compound, symmetry, case, functional, CO adsorption energy (HSE06+D4) [eV]
CaBeSi2Sb4, I-4, (100) face, an ML model of the study of adsorption in HSE06+D4 (starting from r2SCAN's structures), -0.82